crystal & symmetry & theory & photon energy hν at the 1 per micron onset of direct absorption [eV] \\
\hline
K6CdI2Cl6 & Fm-3m & ML-r2SCAN+rVV10 shifted to the HSE06 gap & 4.70 \\
K2Hf(PO4)2 & P-3 & ML-r2SCAN shifted to the HSE06 gap & 7.19 \\
CaFe11O18 & P1 & ML-r2SCAN+U shifted to the HSE06 gap & 1.68 \\
NaPbSeF6 & P63/m & ML-r2SCAN shifted to the HSE06 gap & 4.25 \\
Li2HgSiO4 & Pna21 & ML-r2SCAN+U shifted to the HSE06 gap & 3.86 \\
Rb2TiF5 & Pnma & ML-r2SCAN+U shifted to the HSE06 gap & 4.56 \\
KNaZnSe2 & I-4m2 & ML-r2SCAN shifted to the HSE06 gap & 2.48 \\
CaLa2Br8 & C2/m & ML-r2SCAN+rVV10 shifted to the HSE06 gap & 4.62 \\
SrAcAgSe3 & Cmcm & ML-r2SCAN+rVV10 shifted to the HSE06 gap & 2.73 \\
Rb2S & Fm-3m & ML-r2SCAN+rVV10 shifted to the HSE06 gap & 3.41 \\
Rb6CaO4 & P63mc & ML-r2SCAN shifted to the HSE06 gap & 3.26 \\
CsLuSiO4 & Pnma & ML-r2SCAN shifted to the HSE06 gap & 6.66 \\
NaAg2BiCl6 & R-3 & ML-r2SCAN shifted to the HSE06 gap + spin-orbit coupling & 3.58 \\
K3At2Cl & P63mc & ML-r2SCAN shifted to the HSE06 gap + spin-orbit coupling & 3.22 \\
SrYNbO5 & P42/mbc & ML-r2SCAN shifted to the HSE06 gap & 4.94 \\
NiCoF5 & C2/c & ML-r2SCAN+U shifted to the HSE06 gap & 3.43 \\
Lu6TiO8(PO4)2 & C2 & ML-r2SCAN shifted to the HSE06 gap & 5.22 \\
Hg3GeO5 & P21 & ML-r2SCAN shifted to the HSE06 gap & 2.58 \\
Rb2BaTh2O7 & I4/mmm & ML-r2SCAN shifted to the HSE06 gap & 4.67 \\
C17H13BrO2P & P-1 & ML-r2SCAN+rVV10 shifted to the HSE06 gap & 4.21 \\
SrMgSbI & R-3m & ML-r2SCAN+rVV10 shifted to the HSE06 gap & 2.78 \\
Rb2GeO3 & P21/c & ML-r2SCAN shifted to the HSE06 gap & 5.27 \\
RbSnScCl6 & P-31c & ML-r2SCAN shifted to the HSE06 gap + spin-orbit coupling & 3.90 \\
Cs2CaIFCl2 & I4mm & ML-r2SCAN+rVV10 shifted to the HSE06 gap & 5.66 \\
Cs3Rh2H9 & P63/mmc & ML-r2SCAN shifted to the HSE06 gap & 3.73 \\
YNbO4 & Cmc21 & ML-r2SCAN shifted to the HSE06 gap & 4.91 \\
La8Cr3Se9O48 & Cm & ML-r2SCAN shifted to the HSE06 gap & 3.53 \\
Er9Sc3Te3SBr28 & P3 & ML-r2SCAN+U+rVV10 shifted to the HSE06 gap & 3.10 \\
Si10H10I4 & P21/c & ML-r2SCAN+rVV10 shifted to the HSE06 gap & 3.02 \\
LiZnGe2F11 & C2/m & ML-r2SCAN shifted to the HSE06 gap & 8.25 \\
Ba2Sr2F7 & Cc & ML-r2SCAN shifted to the HSE06 gap & 1.63 \\
Na4Zn4(C2O4)3F6 & P-1 & ML-r2SCAN shifted to the HSE06 gap & 5.84 \\